Machine-learning estimates, not calculations

Task: estimate the ML-r²SCAN+rVV10 result for ThTe(110) covered by Rh(100).
Answer: work of separation per unit area 3.97 J m⁻²

Task: estimate the ML-r²SCAN+rVV10 result for TiSi2(111) (Fddd) covered by In(110).
Answer: work of separation per unit area 1.31 J m⁻²

Task: estimate the ML-r²SCAN+rVV10 result for TiIr3(100) covered by ZrRh3(100).
Answer: work of separation per unit area 6.74 J m⁻²

Q: What does ML-r²SCAN+rVV10 give for P4/mbm Nb3B2(111) on I-42d AgGaSe2(110) (remark: this method failed a lab check: work of separation)?
A: The work of separation per unit area is 2.8 J m⁻².

Q: What does ML-r²SCAN+rVV10 give for LaGa2(10-11) covered by Ca(100)?
A: The work of separation per unit area is 1.55 J m⁻².

Task: estimate the ML-r²SCAN+rVV10 result for B6O(01-12) covered by LuS(100) (remark: this method failed a lab check: work of separation).
Answer: work of separation per unit area 2.82 J m⁻²

Q: What does ML-r²SCAN+rVV10 give for DyCl3(010) covered by cubic PbTiO3(110)?
A: The work of separation per unit area is 0.42 J m⁻².

Q: What does ML-r²SCAN+rVV10 give for CaMg2Bi2(0001) covered by NbAs(001) (remark: this method failed a lab check: work of separation)?
A: The work of separation per unit area is 2.11 J m⁻².

Task: estimate the ML-r²SCAN+rVV10 result for Hf3Si2(100) covered by Al(100).
Answer: work of separation per unit area 3.16 J m⁻²

Task: estimate the ML-r²SCAN+rVV10 result for CaMg2Bi2(0001) covered by NiMnSb(110) (remark: this method failed a lab check: work of separation).
Answer: work of separation per unit area 1.14 J m⁻²

Task: estimate the ML-r²SCAN+rVV10 result for BaNb2O6(010) covered by AlNbO4(110).
Answer: work of separation per unit area 1.4 J m⁻²

Task: estimate the ML-r²SCAN+rVV10 result for NdTe(100) covered by Ti2C(111).
Answer: work of separation per unit area 2.25 J m⁻²

Q: What does ML-r²SCAN+rVV10 give for BaMg2As2(0001) covered by Ca3Ti2O7(100)?
A: The work of separation per unit area is 1.37 J m⁻².

Task: estimate the ML-r²SCAN+rVV10 result for GdSb(100) covered by tetragonal YSi2(001).
Answer: work of separation per unit area 1.39 J m⁻²

Task: estimate the ML-r²SCAN+rVV10 result for P21/m Ta2Se3(10-1) on P-62m Pt2Ge(10-10).
Answer: work of separation per unit area 1.03 J m⁻²

Q: What does ML-r²SCAN+rVV10 give for FeGa3(111) covered by YAg(111) (remark: this method failed a lab check: work of separation)?
A: The work of separation per unit area is 2.69 J m⁻².

Q: What does ML-r²SCAN+rVV10 give for RuAs2(010) covered by Li(110) (remark: this method failed a lab check: work of separation)?
A: The work of separation per unit area is 2.12 J m⁻².

Q: What does ML-r²SCAN+rVV10 give for Ag2SeO4(001) covered by WN(0001) (remark: this method failed a lab check: work of separation)?
A: The work of separation per unit area is 4.44 J m⁻².

Task: estimate the ML-r²SCAN+rVV10 result for MgAl2C2(10-11) covered by hexagonal CdSe(10-10).
Answer: work of separation per unit area 0.67 J m⁻²

Q: What does ML-r²SCAN+rVV10 give for Pm-3n Mo3Si(110) on Fm-3m Co(110)?
A: The work of separation per unit area is 5.04 J m⁻².

Task: estimate the ML-r²SCAN+rVV10 result for P21/c Co2Al9(001) on Ima2 Ba2In2O5(100) (remark: this method failed a lab check: work of separation).
Answer: work of separation per unit area 2.68 J m⁻²

Task: estimate the ML-r²SCAN+rVV10 result for Rh(001) deposited on V-terminated VB2(0001) (remark: this method has passed no lab check, and failed one on pairs that react).
Answer: interface separation energy 6.68 J m⁻²

Q: What does ML-r²SCAN+rVV10 give for P-6m2 ZrTe(10-11) on F-43m CdSe(110) (remark: this method failed a lab check: work of separation)?
A: The work of separation per unit area is 1.54 J m⁻².

Task: estimate the ML-r²SCAN+rVV10 result for Pmmn Ag3Sn(100) on P-3m1 TiTe2(0001).
Answer: work of separation per unit area 0.66 J m⁻²